Machine-learning estimates, not calculations

Crystal; Functional; Work of separation [J/m²]
SnTe(100) covered by CaSO4(010); estimated r2SCAN+rVV10; 0.23